Properties predicted by machine learning for real and hypothetical materials:

[ML-r2SCAN+rVV10 with HSE06 band edges] Ga4GeO8(20-1) (C2/m)/CdTe(110) (F-43m) interface: barrier height for holes going from the film to the substrate = -3.61 eV
[ML-r2SCAN+rVV10 with HSE06 band edges] Si(110) (Fd-3m)/AlGaN2(010) (Pmc2_1) [wurtzite (10-10)] interface: barrier height for holes going from the film to the substrate = 2.34 eV